Estimates from a network trained on simulations (not calculations).

crystal & space group & case & theory & remark & ionisation energy [eV] \\
\hline
FeF₂ (iron(II) fluoride) & P4₂/mnm, No. 136 & (210)-oriented surface, from the bulk band edges & ML-r2SCAN+U & - & 5.46 \\
barium magnesium sulfide BaMgS₂ & Cmcm, No. 63 & (010)-oriented surface, from the bulk band edges & ML-r2SCAN+rVV10 & - & 5.58 \\
H₂₇C₃₅N₂ClO₃ & P2₁, No. 4 & (101)-oriented surface, from the bulk band edges & ML-HSE06 & - & 5.98 \\
Y2Te3 & Immm & (010) surface, from the bulk band edges & ML-HSE06 & - & 5.27 \\
BrCrF₄ & P2₁/c, No. 14 & (001)-oriented surface, from the bulk band edges & ML-r2SCAN+U & - & 8.17 \\
BiVO₄ (bismuth vanadate) & P6₂22, No. 180 & (0001)-oriented surface, from the bulk band edges & ML-r2SCAN & - & 6.67 \\
CaGeS3 & C2/m & (100) surface, from the bulk band edges & ML-HSE06 & - & 6.86 \\
KNa3Bi4Te8 & R3m & (01-12) surface, from the bulk band edges & ML-HSE06 & - & 5.09 \\
sodium beryllium antimonide NaBeSb & P6₃mc, No. 186 & (112̄0)-oriented surface, from the bulk band edges & ML-HSE06 & - & 3.90 \\
Ag2Mo2O7 & P-1 & (10-1) surface, from the bulk band edges & ML-r2SCAN & - & 6.60 \\
ZnSO₄·H₂O & C2/c, No. 15 & (010)-oriented surface, from the bulk band edges & ML-HSE06 & - & 9.33 \\
yttrium aluminum chromium telluride Y₃AlCrTe₇ & Fdd2, No. 43 & (010)-oriented surface, from the bulk band edges & ML-HSE06 & - & 5.22 \\
CrVO₄ (chromium vanadate) & P2₁, No. 4 & (201)-oriented surface, from the bulk band edges & ML-r2SCAN+U & - & 6.87 \\
barium bismuth oxide Ba₄Bi₂O₇ & Cmcm, No. 63 & (021)-oriented surface, from the bulk band edges & ML-r2SCAN+rVV10 & - & 3.32 \\
Sr₃Cd₂Ge₂As₂P₄ & C2, No. 5 & (102̄)-oriented surface, from the bulk band edges & ML-HSE06 & - & 4.26 \\
rubidium scandium arsenide Rb₃ScAs₂ & Ibam, No. 72 & (010)-oriented surface, from the bulk band edges & ML-r2SCAN+rVV10 & - & 1.82 \\
Rb2BeBr4 & P21/m & (011) surface, from the bulk band edges & ML-r2SCAN+rVV10 & - & 6.25 \\
P2O3 & P21/c & (001) surface, from the bulk band edges & ML-HSE06 & - & 6.78 \\
cobalt plutonium oxide CoPuO₄ & P2/c, No. 13 & (010)-oriented surface, from the bulk band edges & ML-HSE06 & - & 7.28 \\
ordered AgGa₀.₅Al₀.₅S₂ & I4̄, No. 82 & (102)-oriented surface, from the bulk band edges & ML-HSE06 & - & 6.71 \\
Sr3Rh(CN)3 & P63/m & (10-10) surface, from the bulk band edges & ML-r2SCAN & - & 2.34 \\
Ca3C3Cl2 & Cmcm & (130) surface, from the bulk band edges & ML-HSE06 & - & 3.81 \\
Gd3CuSiS7 & P63 & (10-10) surface, from the bulk band edges & ML-r2SCAN & - & 5.71 \\
MgSO4 & Pnma & (102) surface, from the bulk band edges & ML-r2SCAN & - & 8.65 \\
CoRh3O6 & R3 & (01-12) surface, from the bulk band edges & ML-HSE06 & - & 6.17 \\
(H₃O)₂IrF₆ & C2/c, No. 15 & (112̄)-oriented surface, from the bulk band edges & ML-HSE06 & - & 7.88 \\
AgTiO(AsO₄) & P2₁3, No. 198 & (100)-oriented surface, from the bulk band edges & ML-HSE06 & - & 7.87 \\
WO2Cl2 & Pmc21 & (102) surface, from the bulk band edges & ML-HSE06 & - & 8.90 \\
barium erbium vanadium oxide Ba₂ErVO₆ & Fm3̄m, No. 225 & (110)-oriented surface, from the bulk band edges & ML-r2SCAN & 4f levels left out & 5.77 \\
lanthanum zinc aluminum telluride La₃ZnAlTe₇ & P6₃, No. 173 & (101̄0)-oriented surface, from the bulk band edges & ML-r2SCAN & - & 5.15 \\
Mg₂Sc₃ZrON₅ & Pm, No. 6 & (100)-oriented surface, from the bulk band edges & ML-r2SCAN & - & 3.93 \\
Rb₃PO₄ (rubidium phosphate) & Pnma, No. 62 & (112)-oriented surface, from the bulk band edges & ML-r2SCAN & - & 4.06 \\